Compound & Theory & Remark & Ideal work of separation [J m-2] \\
\hline
bilayer AlBi2S4Cl & ML-r²SCAN+rVV10 & this method failed a lab check & 0.37 \\